a-HfO2 with a crystalline tantalum carbide metal gate | ML-r2SCAN meta-GGA (remark: a learned potential made the glass) | work per unit area to separate the interface without relaxation 1.99 J/m²
melt-quenched amorphous Hf49W20B31 (at.%) | ML-r2SCAN meta-GGA (remark: a learned potential made the glass) | density 13.69 g/cc
amorphous SiO2/HfO2 with an oxide layer of Pa | ML-r2SCAN meta-GGA (remark: a learned potential made the glass; this method failed a lab check; the HfO2 is largely crystalline) | ΔVt -0.213 V
MgCd7Te8 (F-43m), Cd on Te's site | ML-DD-RSH-CAM (remark: further charges may be stable) | acceptor level (0/-) above E_v 2.01 eV
4H-SiC channel with an a-Al0.5Ho0.5O0.91N0.39 dielectric | ML-r2SCAN with hybrid band edges (remark: a learned potential made the glass; this method failed a lab check; 4f levels left out) | CBM of Al0.5Ho0.5O0.91N0.39 relative to 4H-SiC 0.27 eV
Sr4HfO6(11-26) (R-3c) | ML-r2SCAN meta-GGA | E_vac − E_VBM 3.68 eV
amorphous SiO2/HfO2 with an oxide layer of 75% Be and 25% Nd | ML-r2SCAN meta-GGA (remark: a learned potential made the glass; this method failed a lab check; the HfO2 is largely crystalline) | ΔVt -0.143 V
Sc6Hf2Zr (Pm) | ML-r2SCAN meta-GGA | enthalpy of formation 0.04 eV per atom